| crystal | symmetry | theory | remark | result |
|---|---|---|---|---|
| a-Si₀.₀₅Sb₀.₁₈Se₀.₇₇ | - | ML-hybrid DFT (HSE06) | a learned potential made the glass | estimated band gap (tail states excluded) 1.7 eV |
| Ti₅Fe₄Ru | P4/m | ML-DFT (r2SCAN) | - | compression modulus 185 GPa |